Estimates for ideal, clean interfaces

film of hexagonal Ru7B3(10-10) on orthorhombic chromium monoboride (010)
functional: ML-r2SCAN+rVV10
interfacial work of separation: 5.41 J/m^2

film of cubic rubidium hexachlorotellurate (111) on orthorhombic potassium aurate (001)
functional: ML-r2SCAN+rVV10
interfacial work of separation: 0.26 J/m^2